Provenance: each value below was estimated by a machine-learned model emulating the named method, and none was calculated or measured. Some random noise has been added.

Here the work of separation for the Ru(0001)/rutile-type SnO2(110) boundary decorated with 12.4 H atoms per square nanometre (remark: not checked against measurements) is given by ML-estimated r2SCAN as about 0.5 J/m2.
For a system consisting of a complex of Be substituting for Zr and the V_Hf defect at nearest-neighbour separation in Hf0.5Zr0.5O2 in hafnia's polar orthorhombic form, with Hf and Zr in alternate (001) planes (remark: all defects neutral), the ML-estimated HSE06 pairwise binding energy is about 0.0 eV.
For the work of separation (relaxed separated slabs minus the joined interface, per unit area, with the impurity on its preferred side) for the Os(0001)/YF3(001) (β-YF3 structure) interface with O impurities at 9.2e14 cm⁻² (remark: this method failed a lab check: a work of adhesion's change between two substrates), the ML-estimated r2SCAN+rVV10 value is about 0.3 J/m².
For the TiAl(101)/YF3(010) (β-YF3 structure) junction incorporating 9.0e14 Ti atoms per square centimetre (remark: this method failed a lab check: a work of adhesion's change between two substrates), ML-estimated r2SCAN+rVV10 gives the work of separation after relaxation as 0.8 J/m2.
Density functional theory with ML-estimated r2SCAN+rVV10 puts the separation energy per unit area (after relaxation, impurity kept on the side that minimizes the energy) for a layer of Au(111) on a substrate of NbN(001) (rock salt structure) with Mn at a dose of 7.5e14 cm^-2 sandwiched between them (remark: this method has passed no lab check, and failed one on pairs that react) at about 3.4 J/m².
ML-estimated HSE06 predicts the sequential binding energy (energy with which the preformed neutral cluster holds one further neutral interstitial) for interstitial Ta bound to the vacancy-centred SiV cluster in Ge (Fd-3m) to be 4.03 eV.
Turning to Te occupying one Si site at an interface site in the Y/Si(110) stack (remark: an idealized interface), the ML-estimated r2SCAN solute segregation energy (energy with the dopant at its preferred interface site less that with it in the semiconductor) amounts to -2.01 eV.
According to ML-estimated HSE06, the neutral binding energy (referenced to the two isolated neutral defects, positive if pairing is favoured) for 3C-SiC with a single N atom replacing C sitting right next to W on the Si sublattice equals 2.1 eV.
As for zinc-blende GaSb containing the Pd interstitial and substitutional Y on the Ga site as nearest neighbours, the binding energy (neutral pair relative to its separate neutral parts, positive if bound) with ML-estimated HSE06 comes out at 1.3 eV.
For the Sc3Si5/SiGe(110) interface with one Zn atom in place of a host Si atom (remark: an idealized interface), the segregation energy (minimum dopant energy over interface sites minus its energy within the semiconductor) at the ML-estimated r2SCAN level of theory is -0.9 eV.
If ML-estimated HSE06 is used for a dopant-vacancy complex of composition Se3V in silicon after capturing the S_i defect, the resulting trapping energy (energy released when the neutral cluster binds one more neutral interstitial) is 1.7 eV.
Method: ML-estimated HSE06; property: pair binding energy (energy of the isolated neutral defects minus that of the neutral pair); structure: the Sr-on-Be substitution immediately neighbouring a vacancy on the O sublattice in wurtzite BeO; value: 3.51 eV.
